# Estimates from a network trained on simulations for materials that may not exist

triclinic C₁₀H₁₈SrO₅ (P1̄, no. 2)
functional: ML-r2SCAN+SOC
linear-in-k valence-band spin-splitting parameter: 0.0000 eV Å

AsCrIrO6 (P42nm)
functional: ML-r2SCAN+U
DOS at the Fermi level (SOC included): 0.122 per eV per atom

rhombohedral Li₂YSbTe₄ (R3̄m, no. 166)
functional: ML-DFT (r2SCAN)
electronic band gap at the r2SCAN level without SOC: 1.25 eV

BiPd2Te3 (P3m1)
functional: ML-r2SCAN+rVV10
interband ε2 averaged over 800–2500 nm: 50.9